Surrogate-model predictions

Fm3̄m Ni(111) deposited on P4/mbm Nb₃B₂(110) by surrogate r2SCAN+rVV10 → work of separation (WoS) 4.73 J/m2
Pm3̄m TaIr₃(100) deposited on Fdd2 Ba₃P₄(110) by surrogate r2SCAN+rVV10 (remark: this method failed a lab check: work of separation) → work of separation (WoS) 2.7 J/m2
Fm3̄m Pt(110) deposited on P6₃/mmc Ti₃Al(0001) by surrogate r2SCAN+rVV10 → work of separation (WoS) 5.76 J/m2
Fm-3m ZrN(100) on P63/mmc Mg(10-10) by surrogate r2SCAN+rVV10 → work of separation (WoS) 1.43 J/m2
I4̄2d MgGeP₂(110) deposited on P4₂/mbc SeO₂(100) by surrogate r2SCAN+rVV10 → work of separation (WoS) 0.58 J/m2
I4/mmm WSi₂(110) deposited on P6₃/mmc CaIn₂P₂(0001) by surrogate r2SCAN+rVV10 (remark: this method failed a lab check: work of separation) → work of separation (WoS) 2.16 J/m2
P4/nmm PrOI(001) deposited on I4₁/amd TiO₂(101) by surrogate r2SCAN+rVV10 → work of separation (WoS) 0.23 J/m2
P6̄m2 WC(112̄0) deposited on P3̄m1 ZrSe₂(0001) by surrogate r2SCAN+rVV10 (remark: this method failed a lab check: work of separation) → work of separation (WoS) 1.07 J/m2
P6₃mc Ru₇B₃(101̄0) deposited on Fm3̄m PtIn₂(111) by surrogate r2SCAN+rVV10 → work of separation (WoS) 3.02 J/m2
Pnma Cr₃C₂(001) deposited on I4/mmm TiGa₃(001) by surrogate r2SCAN+rVV10 → work of separation (WoS) 4.52 J/m2
Fddd Sc₂S₃(001) deposited on Fm3̄m NaI(110) by surrogate r2SCAN+rVV10 → work of separation (WoS) 0.47 J/m2
Fm3̄m Cs₂TeCl₆(110) deposited on P1̄ Mg₂V₂O₇(010) by surrogate r2SCAN+rVV10 → work of separation (WoS) 0.26 J/m2
Pm3̄m TbZn(100) deposited on P4/mmm CuAu(110) by surrogate r2SCAN+rVV10 → work of separation (WoS) 3.14 J/m2
Pbam Ru₅Si₃(010) deposited on Pnma Sr₂Sn(100) by surrogate r2SCAN+rVV10 (remark: this method failed a lab check: work of separation) → work of separation (WoS) 1.92 J/m2
Fm-3m Ca(110) on R-3m Bi2Te3(0001) by surrogate r2SCAN+rVV10 (remark: this method failed a lab check: work of separation) → work of separation (WoS) 2.32 J/m2
P2/c Lu2WO6(001) on R-3m BaTiF6(10-10) by surrogate r2SCAN+rVV10 → work of separation (WoS) 0.83 J/m2
Ru(0001) deposited on Ti-terminated Ti₂AlC(0001) (211 MAX structure) by surrogate r2SCAN+rVV10 (remark: this method has passed no lab check, and failed one on pairs that react) → interfacial cleavage energy 5.64 J/m2
Fm3̄m Au(100) deposited on I4/mmm TiGa₃(001) by surrogate r2SCAN+rVV10 → work of separation (WoS) 2.95 J/m2
Pmmn Cu3Ge(100) on I4/mmm TaNi2(110) by surrogate r2SCAN+rVV10 → work of separation (WoS) 3.72 J/m2
Im3̄m Fe(110) deposited on P2₁/c Co₂Al₉(011) by surrogate r2SCAN+rVV10 → work of separation (WoS) 3.89 J/m2
Immm V3B4(001) on F-43m GaAs(110) by surrogate r2SCAN+rVV10 (remark: this method failed a lab check: work of separation) → work of separation (WoS) 2.81 J/m2
P6̄2m Pd₂Si(0001) deposited on P6₃/mmc CrSb(0001) by surrogate r2SCAN+rVV10 → work of separation (WoS) 2.44 J/m2
Pnma IrGe(001) on Pnma BaI2(101) by surrogate r2SCAN+rVV10 (remark: this method failed a lab check: work of separation) → work of separation (WoS) 0.57 J/m2
Na(110) on NbB(111) (CrB structure) by surrogate r2SCAN+rVV10 (remark: this method has passed no lab check, and failed one on pairs that react) → interfacial cleavage energy 1.32 J/m2
Na(110) deposited on TaB(101) (CrB structure) by surrogate r2SCAN+rVV10 (remark: this method has passed no lab check, and failed one on pairs that react) → interfacial cleavage energy 1.37 J/m2
Cu(111) deposited on CaO(110) (rock salt structure) by surrogate r2SCAN+rVV10 (remark: this method failed a lab check: a work of adhesion's change between two substrates) → interfacial cleavage energy 1.42 J/m2
Pm3̄n W(100) deposited on P4₂/mnm TaO₂(110) by surrogate r2SCAN+rVV10 → work of separation (WoS) 2.67 J/m2
P63/mmc AuSn(10-11) on Fm-3m Co2MnGa(110) by surrogate r2SCAN+rVV10 → work of separation (WoS) 2.38 J/m2
P6₃/mmc V₂AlC(0001) deposited on R3̄m Sb₂Te₃(0001) by surrogate r2SCAN+rVV10 (remark: this method failed a lab check: work of separation) → work of separation (WoS) 2.1 J/m2
I41/a CaWO4(001) on Pbcn BiVO4(010) by surrogate r2SCAN+rVV10 → work of separation (WoS) 1.25 J/m2
Fm3̄m CaO(100) deposited on P4̄2₁m BaSe₃(001) by surrogate r2SCAN+rVV10 → work of separation (WoS) 0.4 J/m2
P4₂/mnm IrO₂(100) deposited on Fd3̄m ZnRh₂O₄(110) by surrogate r2SCAN+rVV10 (remark: this method failed a lab check: work of separation) → work of separation (WoS) 2.62 J/m2